Estimated by a model fitted to DFT

β-silicon nitride, Li–vacancy complex (Li_Si–V_Si) by estimated DFT-HSE06 => pair binding energy (isolated defects minus complex) for Li_Si^0 + V_Si^0 -> (Li_Si–V_Si)^0 2.22 eV
corundum (alumina), Li–P complex (Li_Al–P_Al) by ML-predicted DFT-HSE06 (remark: shallow levels aren't counted) => charge-state transition level (2-/0) referenced to the VBM 5.76 eV
romarchite (tin monoxide), Al–K complex (Al_Sn–K_Sn) by ML-estimated DFT-HSE06 => pair binding energy (isolated defects minus complex) for neutral defects 0.8 eV
cassiterite (tin dioxide), Cu–Sn complex (Cu_Sn–Sn_i) by ML-predicted DFT-HSE06 => pair binding energy (isolated defects minus complex) for Cu_Sn^2- + Sn_i^3+ -> (Cu_Sn–Sn_i)^+ 5.18 eV